Properties predicted by machine learning for real and hypothetical materials (not simulated directly):

Task: estimate the ML-r²SCAN result for AlZn<sub>2</sub>Ag<sub>3</sub>RuO<sub>10</sub> (Amm2).
Answer: enthalpy of formation -1.08 eV/atom

Q: What does ML-r²SCAN give for the (010) surface of Sr3AlF9 (Pnma)?
A: The ionization potential is 8.06 eV.